At the ML-r2SCAN with HSE06 band edges level, a Sn-site vacancy in Hf3Sn2TeS7 [Pbam, no. 55] (at the defect's most favorable μ limit) (remark: further charges may be stable) shows a ΔHf (EF = E_VBM + Eg/2) of 0.81 eV.
According to ML-r2SCAN with HSE06 band edges, substitutional Ta on the Ti site in Ra3Ti2O7 [P-42m, no. 111] (at the defect's most favorable μ limit) (remark: further charges may be stable) has a ΔHf (EF = E_VBM + Eg/2) of -1.35 eV.
According to ML-r2SCAN with HSE06 band edges, substitutional Fe on the Sn site in SnZr3O7 [P21/m, no. 11] (at the defect's most favorable μ limit) (remark: further charges may be stable) has a ΔHf (EF = E_VBM + Eg/2) of 1.11 eV.
According to ML-r2SCAN with HSE06 band edges, substitutional Ce on the Sr site in Sr6ScAl(BO3)6 [R-3, no. 148] (at the defect's most favorable μ limit) (remark: further charges may be stable) has a ΔHf (EF = E_VBM + Eg/2) of -0.08 eV.
At the ML-r2SCAN with HSE06 band edges level, substitutional Li on the Se site in Cu2CdSnSe2S2 [C2, no. 5] (at the defect's most favorable μ limit) (remark: further charges may be stable) shows a ΔHf (EF = E_VBM + Eg/2) of 1.17 eV.
According to ML-r2SCAN with HSE06 band edges, substitutional F on the O site in LaAlO3 [R-3c, no. 167] (at the defect's most favorable μ limit) (remark: further charges may be stable) has a ΔHf (EF = E_VBM + Eg/2) of -0.95 eV.
According to ML-r2SCAN+rVV10 with HSE06 band edges, substitutional Fe on the W site in WS2 [P63/mmc, no. 194] (at the defect's most favorable μ limit) (remark: further charges may be stable) has a ΔHf (EF = E_VBM + Eg/2) of 2.27 eV.
At the ML model of the study of a defect (r2SCAN, against HSE06's band edges) level, interstitial H in Mg4Ta2O9 [P-3c1, no. 165] (remark: further charges may be stable) shows a defect formation energy (DFE) with EF at the center of the band gap, under defect-favoring growth conditions of 0.92 eV.
At the ML-r2SCAN with HSE06 band edges level, Cu on Be's site in BeGeAs2 [I-42d] (in the growth that favours it most) (remark: further charges may be stable) shows a ΔHf (EF = E_VBM + Eg/2) of 0.30 eV.
According to ML-r2SCAN with HSE06 band edges, a S-site vacancy in Ag2Ga2Te3S [C2, no. 5] (at the defect's most favorable μ limit) (remark: further charges may be stable) has a ΔHf (EF = E_VBM + Eg/2) of 1.31 eV.
According to an ML model of the study of a defect (r2SCAN, against HSE06's band edges, with one trapped carrier's self-interaction removed), substitutional F on the S site in MgCdZn2S4 [P-4m2, no. 115] (remark: further charges may be stable) has a defect formation energy (DFE) with EF at the center of the band gap, under defect-favoring growth conditions of 1.21 eV.
At the ML model of the study of a defect (r2SCAN+rVV10, against HSE06's band edges) level, interstitial H in HgSe [P3121, no. 152] (remark: further charges may be stable) shows a defect formation energy (DFE) with EF at the center of the band gap, under defect-favoring growth conditions of 1.17 eV.
According to an ML model of the study of a defect (r2SCAN, against HSE06's band edges, with one trapped carrier's self-interaction removed), substitutional Si on the B site in BeGaBO4 [I-4, no. 82] (remark: further charges may be stable) has a defect formation energy (DFE) with EF at the center of the band gap, under defect-favoring growth conditions of 0.21 eV.
According to an ML model of the study of a defect (r2SCAN+rVV10, against HSE06's band edges), substitutional Ag on the Zn site in Zn4Te3Se [P-43m, no. 215] (remark: further charges may be stable) has a defect formation energy (DFE) with EF at the center of the band gap, under defect-favoring growth conditions of 0.08 eV.
According to ML-r2SCAN+rVV10 with HSE06 band edges, interstitial O in As2O5 [Pnma] (in the growth that favours it most) (remark: further charges may be stable) has a ΔHf (EF = E_VBM + Eg/2) of 3.03 eV.
According to ML-r2SCAN+rVV10 with HSE06 band edges, P on Mg's site in LaMg3P3 [P63/mmc] (in the growth that favours it most) (remark: further charges may be stable) has a ΔHf (EF = E_VBM + Eg/2) of 1.74 eV.
According to ML-r2SCAN with HSE06 band edges, Sr vacancy in Sr9W4O21 [R-3c] (in the growth that favours it most) (remark: further charges may be stable) has a ΔHf (EF = E_VBM + Eg/2) of 1.29 eV.
According to an ML model of the study of a defect (r2SCAN, against HSE06's band edges, with one trapped carrier's self-interaction removed), substitutional P on the Si site in Sr5Si2N6 [C2/c, no. 15] (remark: further charges may be stable) has a defect formation energy (DFE) with EF at the center of the band gap, under defect-favoring growth conditions of -0.16 eV.
At the ML-r2SCAN with HSE06 band edges level, substitutional Zr on the Ge site in Cu2ZnGeS4 [I-42m, no. 121] (at the defect's most favorable μ limit) (remark: further charges may be stable) shows a ΔHf (EF = E_VBM + Eg/2) of 1.25 eV.
At the ML-r2SCAN+rVV10 with HSE06 band edges level, substitutional N on the Se site in Sb4(P2Se6)3 [P21/c, no. 14] (at the defect's most favorable μ limit) (remark: further charges may be stable) shows a ΔHf (EF = E_VBM + Eg/2) of 1.76 eV.
According to ML-r2SCAN with HSE06 band edges, Cu on Sr's site in Sr2YTaO6 [P21/c] (in the growth that favours it most) (remark: further charges may be stable) has a ΔHf (EF = E_VBM + Eg/2) of 1.38 eV.
At the ML-r2SCAN with HSE06 band edges level, interstitial H in Ba2GeO4 [P21/m, no. 11] (at the defect's most favorable μ limit) (remark: further charges may be stable) shows a ΔHf (EF = E_VBM + Eg/2) of 0.64 eV.
According to ML-r2SCAN+rVV10 with HSE06 band edges, substitutional F on the S site in Zr2SeS3 [C2/m, no. 12] (at the defect's most favorable μ limit) (remark: further charges may be stable) has a ΔHf (EF = E_VBM + Eg/2) of 0.21 eV.
At the ML-r2SCAN with HSE06 band edges level, La vacancy in LaOF [R-3m] (in the growth that favours it most) (remark: further charges may be stable) shows a ΔHf (EF = E_VBM + Eg/2) of 1.85 eV.
According to an ML model of the study of a defect (r2SCAN+rVV10, against HSE06's band edges), interstitial H in ZnTe [P6422, no. 181] (remark: further charges may be stable) has a defect formation energy (DFE) with EF at the center of the band gap, under defect-favoring growth conditions of 1.86 eV.
At the ML model of the study of a defect (r2SCAN+rVV10, against HSE06's band edges) level, interstitial H in ScZrRh2SbTe [P-4m2, no. 115] (remark: further charges may be stable) shows a defect formation energy (DFE) with EF at the center of the band gap, under defect-favoring growth conditions of 1.74 eV.
According to ML-r2SCAN+rVV10 with HSE06 band edges, substitutional Yb on the Sr site in Sr2BiInTe5 [Cmc21, no. 36] (at the defect's most favorable μ limit) (remark: further charges may be stable) has a ΔHf (EF = E_VBM + Eg/2) of 0.17 eV.
At the ML-r2SCAN+rVV10 with HSE06 band edges level, a Te self-interstitial in MgInAlTe4 [I-4, no. 82] (at the defect's most favorable μ limit) (remark: further charges may be stable) shows a ΔHf (EF = E_VBM + Eg/2) of 1.69 eV.
At the ML-r2SCAN+rVV10 with HSE06 band edges level, substitutional P on the S site in MoSeS [P-6m2, no. 187] (at the defect's most favorable μ limit) (remark: further charges may be stable) shows a ΔHf (EF = E_VBM + Eg/2) of 0.66 eV.
At the ML-r2SCAN with HSE06 band edges level, interstitial H in Ba3SrO4 [Cmmm, no. 65] (at the defect's most favorable μ limit) (remark: further charges may be stable) shows a ΔHf (EF = E_VBM + Eg/2) of 0.40 eV.
At the ML-r2SCAN with HSE06 band edges level, substitutional Pd on the Ag site in AgZnAlF6 [P-31c, no. 163] (at the defect's most favorable μ limit) (remark: further charges may be stable) shows a ΔHf (EF = E_VBM + Eg/2) of 1.59 eV.
At the ML-r2SCAN with HSE06 band edges level, Al on Ge's site in Hf3GeO8 [I-42m] (in the growth that favours it most) (remark: further charges may be stable) shows a ΔHf (EF = E_VBM + Eg/2) of -0.47 eV.